Values estimated by a neural network for materials that may not exist (not first-principles results):

- P3PbSb2 [Cmcm]: ML-r²SCAN bulk modulus K 40.1 GPa
- Zn3Ni on amorphous ZrO2: ML-r²SCAN (remark: a learned potential made the glass; this method failed a lab check) effective work function (EWF) 3.86 eV